Estimated by a model fitted to DFT

ML-estimated HSE06 run on In0.5Ga0.5As, with In and Ga in alternate (001) planes (the real alloy is mostly random), single Zn atom replacing Ga in the first coordination shell of the N interstitial finished: binding energy with pair and constituents neutral = 0.87 eV
ML-estimated HSE06 run on bixbyite In2O3, Se_O substitutional defect and a single P atom replacing O side by side finished: binding energy with the Fermi level at the conduction band's bottom = 0.27 eV
ML-HSE06 run on α-Al2O3 (R-3c), Na_Al substitutional defect directly beside the H interstitial finished: neutral binding energy = 6.17 eV
ML-predicted HSE06 run on monoclinic HfO2, N_i interstitial beside Al replacing a Hf atom finished: binding energy (attraction positive) for Al_Hf(-1) + N_i(+1) → Al_Hf–N_i(0) = 1.38 eV
ML-predicted HSE06 run on germanium, complex of substitutional P on the Ge site and the Cr_i defect at nearest-neighbour separation finished: energy released by the reaction P_Ge(+1) + Cr_i(0) → P_Ge–Cr_i(+1) = 0.27 eV
ML-HSE06 run on HfZrO4 (Pc), Re_Hf-Ta_Zr pair, an ordered alloy finished: complex binding energy, Re_Hf(0) + Ta_Zr(+1) → Re_Hf–Ta_Zr(+1) = 0.16 eV
surrogate HSE06 run on zinc-blende GaAs, N at a site normally held by As and Ta at a site normally held by Ga on neighbouring sites finished: binding energy of the neutral pair = 0.5 eV
estimated HSE06 run on litharge-type SnO, first-neighbour pair formed by S occupying one O site and P at a site normally held by O finished: reaction energy gain for P_O(-1) + S_O(0) + h⁺ → P_O–S_O(0) = 0.35 eV
ML-predicted HSE06 run on monoclinic ZrO2 (P21/c), F on O's site next to interstitial Cl finished: complex binding energy with E_F at the host's own trapped hole's level = -0.18 eV
ML-predicted HSE06 run on 4H-SiC (P63mc), P-on-Si substitution and the Bi-on-C substitution side by side finished: binding energy, neutral complex from neutral partners = 1.94 eV
ML-HSE06 run on hafnon (HfSiO4), substitutional potassium on the hafnium sublattice next to tungsten substituting for silicon finished: fixed-charge binding energy (q = +2) = 0.37 eV
ML-estimated HSE06 run on zinc-blende CdTe, substitutional Br on the Te site with Mo occupying one Cd site as its nearest neighbour finished: binding energy (attraction positive) for Br_Te(+1) + Mo_Cd(+1) → Br_Te–Mo_Cd(+2) = -0.17 eV